Surrogate-model predictions

{"compound": "CaCN2(11-20) [R-3m]/HfO2(101) [P42/nmc] interface", "method": "estimated r2SCAN+rVV10", "work of separation W_sep [J/m^2]": 1.2}
{"compound": "TiSi(210) [Pnma]/Hf3Ge2(110) [P4/mbm] interface", "method": "estimated r2SCAN+rVV10", "work of separation W_sep [J/m^2]": 3.2}
{"compound": "Ru(10-11) [P63/mmc]/CuSbS2(001) [Pnma] interface", "method": "estimated r2SCAN+rVV10", "remark": "this method failed a lab check: work of separation", "work of separation W_sep [J/m^2]": 2.2}
{"compound": "Zr5Te4(100) [I4/m]/Mo(110) [Im-3m] interface", "method": "estimated r2SCAN+rVV10", "work of separation W_sep [J/m^2]": 1.9}
{"compound": "NiAl(111) [Pm-3m]/Cu(100) [Fm-3m] interface", "method": "estimated r2SCAN+rVV10", "work of separation W_sep [J/m^2]": 3.3}
{"compound": "TmIn3(111) [Pm-3m]/La2O2S(0001) [P-3m1] interface", "method": "estimated r2SCAN+rVV10", "remark": "this method failed a lab check: work of separation", "work of separation W_sep [J/m^2]": 0.9}
{"compound": "Co(10-10) [P63/mmc]/Nd2O2Te(103) [I4/mmm] interface", "method": "estimated r2SCAN+rVV10", "remark": "this method failed a lab check: work of separation", "work of separation W_sep [J/m^2]": 1.6}
{"compound": "TaGe2(0001) [P6222]/Sm(0001) [P63/mmc] interface", "method": "estimated r2SCAN+rVV10", "work of separation W_sep [J/m^2]": 3}
{"compound": "PbS(110) [Fm-3m]/Cu2CdSiTe4(001) [I-42m] interface", "method": "estimated r2SCAN+rVV10", "work of separation W_sep [J/m^2]": 0.6}
{"compound": "Al(111) on TiSi(110) (FeB structure)", "method": "estimated r2SCAN+rVV10", "remark": "this method has passed no lab check, and failed one on pairs that react", "work of separation W_sep [J/m^2]": 2.1}
{"compound": "NbSb2(10-1) [C2/m]/LuN(100) [Fm-3m] interface", "method": "estimated r2SCAN+rVV10", "remark": "this method failed a lab check: work of separation", "work of separation W_sep [J/m^2]": 0.8}
{"compound": "P4/mmm TiAlN2(001) [rock salt (100)] on Ccce AuSn4(110)", "method": "estimated r2SCAN+rVV10", "work of separation W_sep [J/m^2]": 1.3}
{"compound": "Fm-3m Pd(111) on Fddd TiSi2(111)", "method": "estimated r2SCAN+rVV10", "work of separation W_sep [J/m^2]": 4}
{"compound": "Pm-3m YbIn(110) on Pnnm Zr2Se(100)", "method": "estimated r2SCAN+rVV10", "work of separation W_sep [J/m^2]": 1.8}
{"compound": "Fm-3m ZrB12(100) on Fm-3m MnS(100)", "method": "estimated r2SCAN+rVV10", "remark": "this method failed a lab check: work of separation", "work of separation W_sep [J/m^2]": 1.7}
{"compound": "Si3N4(10-10) [P63/m]/BaMg2As2(0001) [P-3m1] interface", "method": "estimated r2SCAN+rVV10", "work of separation W_sep [J/m^2]": 1.9}
{"compound": "Fm-3m TiN(100) on Fm-3m ZrO2(110)", "method": "estimated r2SCAN+rVV10", "remark": "this method failed a lab check: work of separation", "work of separation W_sep [J/m^2]": 1.6}
{"compound": "Fm-3m ThSe(100) on I-43m Ca4Al6O13(100)", "method": "estimated r2SCAN+rVV10", "remark": "this method failed a lab check: work of separation", "work of separation W_sep [J/m^2]": 1.3}
{"compound": "AgMg(110) bonded to V-terminated V3Si(111)", "method": "estimated r2SCAN+rVV10", "remark": "this method has passed no lab check, and failed one on pairs that react", "work of separation W_sep [J/m^2]": 2.5}
{"compound": "Fd-3m LaRu2(110) on Fm-3m Al(111)", "method": "estimated r2SCAN+rVV10", "work of separation W_sep [J/m^2]": 3.4}
{"compound": "NiAl(110) [Pm-3m]/TaGe2(10-11) [P6222] interface", "method": "estimated r2SCAN+rVV10", "work of separation W_sep [J/m^2]": 2.6}
{"compound": "Ag(100) [Fm-3m]/SrCaSi(001) [Pnma] interface", "method": "estimated r2SCAN+rVV10", "remark": "this method failed a lab check: work of separation", "work of separation W_sep [J/m^2]": 1.4}
{"compound": "Au(001) bonded to corundum-structured In2O3(11−20)", "method": "estimated r2SCAN+rVV10", "remark": "this method failed a lab check: a work of adhesion's change between two substrates", "work of separation W_sep [J/m^2]": 1.1}
{"compound": "AcH2(111) [Fm-3m]/SrCuAs(0001) [P63/mmc] interface", "method": "estimated r2SCAN+rVV10", "remark": "this method failed a lab check: work of separation", "work of separation W_sep [J/m^2]": 0.5}
{"compound": "Nb3Te4(10-10) [P63/m]/TiGa3(001) [I4/mmm] interface", "method": "estimated r2SCAN+rVV10", "work of separation W_sep [J/m^2]": 1.6}
{"compound": "Re(0001) bonded to La-terminated La2SiO5(010)", "method": "estimated r2SCAN+rVV10", "remark": "this method failed a lab check: a work of adhesion's change between two substrates", "work of separation W_sep [J/m^2]": 1.2}
{"compound": "BaPd(111) [Cmcm]/Rh2P(111) [Fm-3m] interface", "method": "estimated r2SCAN+rVV10", "work of separation W_sep [J/m^2]": 1.9}
{"compound": "Pm-3m HfRu(111) on Cmcm LaRh(001)", "method": "estimated r2SCAN+rVV10", "work of separation W_sep [J/m^2]": 3.3}
{"compound": "I4/mcm Ta5Si3(110) on I4/mcm Mo5Ge3(101)", "method": "estimated r2SCAN+rVV10", "work of separation W_sep [J/m^2]": 4.3}
{"compound": "Ti6O(0001) [P-31c]/Rh(100) [Fm-3m] interface", "method": "estimated r2SCAN+rVV10", "work of separation W_sep [J/m^2]": 6.6}
{"compound": "LaSb(100) [Fm-3m]/BaHfN2(001) [P4/nmm] interface", "method": "estimated r2SCAN+rVV10", "remark": "this method failed a lab check: work of separation", "work of separation W_sep [J/m^2]": 0.6}
{"compound": "Pm-3m VTc(111) on R-3m YOF(01-12)", "method": "estimated r2SCAN+rVV10", "remark": "this method failed a lab check: work of separation", "work of separation W_sep [J/m^2]": 1.3}